ML estimates (not first-principles results):

* a-HfO2–Ta3V interface: ML-r2SCAN (remark: a learned potential made the glass; this method failed a lab check) WF_eff 3.7 eV
* a-HfO2–Os3Hf interface, with 4.5 interfacial O atoms per nm²: ML-r2SCAN (remark: a learned potential made the glass; this method failed a lab check) WF_eff 4.3 eV
* Au3Ru on amorphous HfO2: ML-r2SCAN (remark: a learned potential made the glass; this method failed a lab check) WF_eff 4.8 eV
* crystalline Mo3HfN4 on amorphous SiO2: ML-r2SCAN (remark: a learned potential made the glass; this method failed a lab check) WF_eff 3.5 eV
* a-Al2O3–Re3Pt interface: ML-r2SCAN (remark: a learned potential made the glass; this method failed a lab check) WF_eff 4.6 eV
* Ti3Nb on amorphous SiO2: ML-r2SCAN (remark: a learned potential made the glass; this method failed a lab check) WF_eff 3.8 eV
* a-HfSiO4–Al3Ca interface: ML-r2SCAN (remark: a learned potential made the glass; this method failed a lab check) WF_eff 3.7 eV
* crystalline NbWC2 on amorphous ZrO2 with 7 O/nm² between them: ML-r2SCAN (remark: a learned potential made the glass; this method failed a lab check) WF_eff 4.3 eV
* a-ZrO2–Rh3Ta interface: ML-r2SCAN (remark: a learned potential made the glass; this method failed a lab check) WF_eff 4.4 eV
* crystalline Zr3TaN4 on amorphous Al2O3: ML-r2SCAN (remark: a learned potential made the glass; this method failed a lab check) WF_eff 4.9 eV
* TlSn on amorphous ZrO2: ML-r2SCAN (remark: a learned potential made the glass; this method failed a lab check) WF_eff 4.1 eV
* a-HfO2–crystalline ZrIrN2 interface, with 7 interfacial O atoms per nm²: ML-r2SCAN (remark: a learned potential made the glass; this method failed a lab check) WF_eff 4.9 eV